Learned estimates of DFT results for real and hypothetical materials (not simulated directly).

non-crystalline Hf24In14Se62 (at.%)
functional: ML-r²SCAN with HSE06's shift
remark: a learned potential made the glass; this method failed a lab check
predicted Tauc gap: 1.99 eV

non-crystalline Sn24Ge9Te24Se43 (at.%)
functional: ML-r²SCAN with HSE06's shift
remark: a learned potential made the glass; this method failed a lab check
predicted Tauc gap: 0.73 eV

non-crystalline (WO3)0.675(La2O3)0.278(Al2O3)0.046
functional: ML-r²SCAN with HSE06's shift
remark: a learned potential made the glass; this method failed a lab check
predicted Tauc gap: 4.46 eV

non-crystalline (Nb2O5)0.734(Ga2O3)0.101(HfO2)0.165
functional: ML-r²SCAN with HSE06's shift
remark: a learned potential made the glass; this method failed a lab check
predicted Tauc gap: 4.22 eV

amorphous Ta66Al27Cr7 oxide
functional: ML-r²SCAN with HSE06's shift
remark: a learned potential made the glass; this method failed a lab check
predicted Tauc gap: 4.62 eV

amorphous Al60Bi18Si15Y7 oxide
functional: ML-r²SCAN with HSE06's shift
remark: a learned potential made the glass; this method failed a lab check
predicted Tauc gap: 4.48 eV

non-crystalline Ga29Te16Se41S14 (at.%)
functional: ML-r²SCAN with HSE06's shift
remark: a learned potential made the glass; this method failed a lab check
predicted Tauc gap: 1.13 eV

non-crystalline (TiO2)0.953(La2O3)0.047
functional: ML-r²SCAN with HSE06's shift
remark: a learned potential made the glass; this method failed a lab check
predicted Tauc gap: 4.05 eV